Surrogate-model predictions

ML-HSE06 run on monoclinic hafnium oxide in P21/c, pair made of interstitial Cr and Hf-site Ta (remark: shallow levels aren't counted) finished: ε(3+/2+) − Ev = 2.58 eV
ML-HSE06 run on monoclinic gallium oxide, pair made of Ga-site Ti and Ga-site Ti (remark: shallow levels aren't counted) finished: ε(+/0) − Ev = 3.63 eV